Values estimated by a neural network:

formula  method  remark  hole barrier from the first layer into the second [eV]
Hg0.4375Zn0.1875Mg0.375S/Al0.5Ga0.5As on GaAs(110)  ML-HSE06 + SOC  this method failed a lab check  -1.1
In0.5Ga0.5P/Al0.5625Ga0.4375As heterostructure on Ge(110)  ML-HSE06 + SOC  this method failed a lab check  -0.2
Sn/Si0.6875Ge0.1875Sn0.125 on Si(001)  ML-HSE06 + SOC  this method failed a lab check  0.5
In0.8125Ga0.1875As0.5P0.5/MgSe0.3125Te0.6875 heterostructure on CdTe(001)  ML-HSE06 + SOC  this method failed a lab check  0.9
Al0.25Ga0.75As0.125Sb0.875/InAs heterostructure on ZnTe(110)  ML-HSE06 + SOC  this method failed a lab check  0.5
GaAs/In0.0625Al0.9375P heterostructure on GaAs0.375P0.625(001)  ML-HSE06 + SOC  this method failed a lab check  1.2
Al0.125Ga0.875As/Al0.625Ga0.375As0.1875Sb0.8125 heterostructure on InP(110)  ML-HSE06 + SOC  this method failed a lab check  -0.4
InAs0.8125Sb0.1875/In0.75Ga0.25As heterostructure on GaSb(001)  ML-HSE06 + SOC  this method failed a lab check  0.1
In0.625Al0.1875Ga0.1875P/In0.1875Al0.3125Ga0.5As heterostructure on GaP(001)  ML-HSE06 + SOC  this method failed a lab check  -0.5
In0.3125Al0.5Ga0.1875As/In0.9375Ga0.0625As0.3125P0.6875 heterostructure on GaAs(110)  ML-HSE06 + SOC  this method failed a lab check  -0.1
Zn0.5625Cd0.4375Se/InAs heterostructure on In0.625Al0.375As(001)  ML-HSE06 + SOC  this method failed a lab check  -0.9
Si0.09375Ge0.90625/In0.375Al0.625As0.6875P0.3125 heterostructure on Ge(001)  ML-HSE06 + SOC  this method failed a lab check  0.9
In0.0625Ga0.9375As/Al0.4375Ga0.5625As0.9375Sb0.0625 heterostructure on GaAs(001)  ML-HSE06 + SOC  this method failed a lab check  0.1
In0.1875Al0.0625Ga0.75As/In0.875Al0.0625Ga0.0625P on Si(001)  ML-HSE06 + SOC  this method failed a lab check  0.4
InAs0.625P0.375/GaAs0.5625P0.4375 heterostructure on GaAs(001)  ML-HSE06 + SOC  this method failed a lab check  0.3
In0.4375Al0.5625As0.4375P0.5625/Hg0.375Zn0.25Cd0.375S0.75Te0.25 heterostructure on GaAs(001)  ML-HSE06 + SOC  this method failed a lab check  -0.1